Surrogate-model predictions

Formula & Space group & System & Theory & Result \\
\hline
molybdenite (MoS2) & P63/mmc & iron substitutional on molybdenum neighboring a fluorine substitutional on sulfur (Fe_Mo–F_S) & ML-HSE06 & E_bind (energy released on pairing) for (F_S-Fe_Mo)^{-} from F_S^{-} + Fe_Mo^{0} 0.08 eV \\
monoclinic HfO2 & P21/c & iron interstitial neighboring a rhenium substitutional on hafnium (Fe_i–Re_Hf) & ML-HSE06 & E_bind (energy released on pairing) for (Re_Hf-Fe_i)^{2-} from Re_Hf^{2-} + Fe_i^{0} 0.94 eV \\